## K2MgZrMo4O16 [C2/m, #12]
ML-r²SCANh results
static dielectric constant: 9.2

## La2PaSe [P63/mmc, #194]
ML-r2SCAN meta-GGA results
bulk modulus: 51.4 GPa

## In0.125Al0.875Sb/Al0.8125Ga0.1875As0.4375Sb0.5625 on GaAs0.375Sb0.625(001)
ML-HSE06 + SOC results
remark: this method failed a lab check
hole barrier from the first layer into the second: 0.43 eV

## RbHTeO3 [P-1, #2], H antisite on the Te site, in the growth that favours it most
ML-r²SCAN with HSE06 band edges results
remark: further charges may be stable
formation energy with Fermi level in mid gap: 1.58 eV